Estimates, from a fitted model

# ML-estimated band gap [electronvolts]; ML-estimated formation enthalpy [eV/atom]; ML-estimated linear thermal expansion coefficient [10⁻⁶/K]; ML-estimated θ_D [kelvin]; ML-estimated volume per atom [Å³]
La2HfO5: 5.08, -3.85, 8.8, 378, 15.89
K3Sm3SiGe3S14: 3.01, -1.40, 17.0, 238, 24.8
Sr2CoRhO6: 0.49, -1.97, 12.2, 377, 11.89
Mg4ZnSe5: 3.66, -1.37, 6.2, 259, 25.2
K3Ta2Ag2.9Cu0.1S8: 2.56, -1.01, 23.2, 167, 26.0
Ag2HfSe3 (P2_1/m): 1.03, -0.78, 13.0, 163, 22.8
NaLaTiO4: 4.05, -3.26, 12.4, 475, 13.17
Bi3CuGaSe7: 0.80, -0.40, 12.3, 177, 26.2
Ca2Sb2O6F: 4.37, -2.54, 10.7, 500, 12.72
Si0.06Ge0.94: 0.78, -0.03, 6.5, 371, 22.4
Hg12Ge17(B4S29)2 (P-4): 2.71, -0.42, 10.2, 228, 21.8
Ba2V2FeHS8.8O0.2: 1.18, -1.26, 14.7, 235, 22.5
Cs2SnBr3Cl3: 3.52, -1.63, 39.9, 121, 33.4
Cs0.9K0.1Au: 2.18, -0.33, 35.4, 111, 38.0
Sn2PSbS5: 1.76, -0.40, 15.8, 194, 24.7
Fe0.97Co0.03Cu0.4Cr1.4O4: 1.62, -1.98, 7.9, 560, 10.10